{"formula": "a-Zn0.45In0.38Si0.1Sn0.07O1.36", "xc": "ML-r2SCAN+rVV10", "remark": "a learned potential made the glass", "density ρ [g cm⁻³]": 5.9}
{"formula": "Li2SiSe3", "sg": "Cmc2_1", "case": "(110) surface, from the bulk band edges", "xc": "ML-HSE06", "VBM depth below vacuum [eV]": 6.4}
{"formula": "Sr2GaNbO6", "sg": "Fm-3m", "xc": "ML-r2SCAN", "hole effective mass mh* [m_0]": 1.7}
{"formula": "Pm2Y", "sg": "P4/mmm", "xc": "ML-r2SCAN, quasi-harmonic to first order", "r²SCAN orientation-averaged coefficient of linear thermal expansion at 300 K [×10⁻⁶ K⁻¹]": 10}
{"formula": "Ca5CuAg4", "sg": "P4/mmm", "xc": "ML-r2SCAN", "modulus of rigidity [GPa]": 18}
{"formula": "Si(110) contacted by Rh2Sn, with segregated Sb", "xc": "ML-r2SCAN with HSE06 band edges", "remark": "this method failed a lab check", "electron Schottky barrier [eV]": 0.5}
{"formula": "CaRh6Sb4", "sg": "P-6m2", "xc": "ML-r2SCAN+rVV10", "predicted band gap [eV]": 0.0}
{"formula": "AlAs5", "sg": "Pna2_1", "xc": "ML-r2SCAN+rVV10", "formation enthalpy [eV/atom]": -0.1}
{"formula": "LiAu5Cd4", "sg": "P-1", "case": "(010) surface", "xc": "ML-r2SCAN", "work function [eV]": 4.4}
{"formula": "CeRuSi2", "sg": "R3m", "xc": "ML-r2SCAN", "modulus of rigidity [GPa]": 61}
{"formula": "MgPtCu2", "sg": "P4/mmm", "xc": "ML-HSE06", "predicted band gap [eV]": 0.0}
{"formula": "InAs(001) contacted by HfZn2", "xc": "ML-r2SCAN", "interface energy E_int [J m⁻²]": 0.3}